- amorphous Fe58Co20B19Si3: ML-r2SCAN (remark: a learned potential made the glass; the modulus is about 15% above a fully relaxed glass's) Young modulus 176 GPa
- Y6SnP3S2 (space group C2/m): ML-r2SCAN compression modulus 83 GPa